Crystal & Symmetry & Theory & Remark & Highest zone-center phonon [cm-1] \\
\hline
AgO$_2$Rh & R$\bar{3}$m & ML-r²SCAN & without LO-TO splitting & 615 \\